Estimates for ideal, clean interfaces

## FeSe2(010)/CaMg2Sb2(10-11) stack
estimated r²SCAN+rVV10 results
work of separation W_sep: 0.5 J m⁻²

## Pt3Si(11-1)/Pt2Ge(11-21) stack
estimated r²SCAN+rVV10 results
work of separation W_sep: 3.1 J m⁻²

## Cu3Ge(001)/Sr2Ru3O10(100) stack
estimated r²SCAN+rVV10 results
work of separation W_sep: 1.3 J m⁻²

## ThTe(111)/MnAl(001) stack
estimated r²SCAN+rVV10 results
work of separation W_sep: 2.6 J m⁻²

## ZrSi2(021)/PtGe(101) stack
estimated r²SCAN+rVV10 results
work of separation W_sep: 2.8 J m⁻²

## Nb4O5(100)/Sc2Se3(001) stack
estimated r²SCAN+rVV10 results
remark: this method failed a lab check: work of separation
work of separation W_sep: 1.7 J m⁻²

## trigonal SiO2(10-11)/ZnO2H2(001) stack
estimated r²SCAN+rVV10 results
work of separation W_sep: 2.3 J m⁻²

## Zr5Ge3(10-10)/Ca4Sb2O(001) stack
estimated r²SCAN+rVV10 results
remark: this method failed a lab check: work of separation
work of separation W_sep: 1.6 J m⁻²

## P63/mmc Ta2AlC(0001) on P21/m HfSe3(001)
estimated r²SCAN+rVV10 results
remark: this method failed a lab check: work of separation
work of separation W_sep: 2.9 J m⁻²

## Tl(10-10)/Gd3GaO6(110) stack
estimated r²SCAN+rVV10 results
remark: this method failed a lab check: work of separation
work of separation W_sep: 0.6 J m⁻²

## PbTe(100)/tetragonal BaTiO3(100) stack
estimated r²SCAN+rVV10 results
work of separation W_sep: 0.5 J m⁻²

## P-43m Cu3TaSe4(110) on Fm-3m Li3Sb(110)
estimated r²SCAN+rVV10 results
work of separation W_sep: 1 J m⁻²

## Fm-3m LaSe(100) on Pnnm PtGe2(110)
estimated r²SCAN+rVV10 results
work of separation W_sep: 1.7 J m⁻²

## Au(110)/IrGe4(10-10) stack
estimated r²SCAN+rVV10 results
work of separation W_sep: 2 J m⁻²

## Na(111)/Ba4Ta2O9(0001) stack
estimated r²SCAN+rVV10 results
remark: this method failed a lab check: work of separation
work of separation W_sep: 0.7 J m⁻²

## cubic CsPbBr3(110)/PbS(100) stack
estimated r²SCAN+rVV10 results
work of separation W_sep: 0.2 J m⁻²

## Ti3Al(10-10)/IrO2(101) stack
estimated r²SCAN+rVV10 results
work of separation W_sep: 6.3 J m⁻²

## PtP2(110)/SnO2(100) stack
estimated r²SCAN+rVV10 results
work of separation W_sep: 1.5 J m⁻²

## Ti2O(0001)/Hf5Ge3(10-10) stack
estimated r²SCAN+rVV10 results
work of separation W_sep: 4.2 J m⁻²

## Pd4S(110)/Cu(100) stack
estimated r²SCAN+rVV10 results
work of separation W_sep: 3.4 J m⁻²

## TiO(20-1)/Sb(0001) stack
estimated r²SCAN+rVV10 results
work of separation W_sep: 1.1 J m⁻²

## WC(10-10)/cubic HfO2(110) stack
estimated r²SCAN+rVV10 results
remark: this method failed a lab check: work of separation
work of separation W_sep: 1.6 J m⁻²

## Ti(0001) on TaSi2(11−21) (C40 structure)
estimated r²SCAN+rVV10 results
remark: this method has passed no lab check, and failed one on pairs that react
work of separation W_sep: 4.6 J m⁻²

## Pt3Ge(101)/Sc2O2S(0001) stack
estimated r²SCAN+rVV10 results
remark: this method failed a lab check: work of separation
work of separation W_sep: 0.9 J m⁻²

## Mg(0001)/PtSn(10-10) stack
estimated r²SCAN+rVV10 results
work of separation W_sep: 1.7 J m⁻²

## SrSn(010)/AcCl3(10-10) stack
estimated r²SCAN+rVV10 results
remark: this method failed a lab check: work of separation
work of separation W_sep: 0.4 J m⁻²

## P63/mmc NbSe2(0001) on P63/mmc Sr(0001)
estimated r²SCAN+rVV10 results
work of separation W_sep: 2.2 J m⁻²

## P-3m1 Ta2C(01-11) on P6/mmm YCo5(0001)
estimated r²SCAN+rVV10 results
work of separation W_sep: 4.3 J m⁻²

## rhombohedral GeTe(11-20)/K2Se3(100) stack
estimated r²SCAN+rVV10 results
work of separation W_sep: 0.5 J m⁻²

## I-42d AgAlS2(101) on Ibam SiSe2(110)
estimated r²SCAN+rVV10 results
work of separation W_sep: 0.4 J m⁻²

## SnF3(100)/PbS(100) stack
estimated r²SCAN+rVV10 results
work of separation W_sep: 0.2 J m⁻²

## ScPd3(100)/B13C2(0001) stack
estimated r²SCAN+rVV10 results
work of separation W_sep: 3.7 J m⁻²